Estimated by a model fitted to DFT

Within ML-HSE, the vacancy-chlorine pair (V$_{Mg}$–Cl$_{i}$) in MgO in Fm-3m (remark: shallow levels aren't counted) is found to have an E(+1/0) - E$_{VBM}$ of 0.63 eV.
Interstitial N next to interstitial O in wurtzite BeO in P63mc was studied in estimated HSE, where its binding energy (N$_{i}$′ + O$_{i}$′′ ⇌ (N$_{i}$–O$_{i}$)′′′, positive = bound) equals -0.04 eV.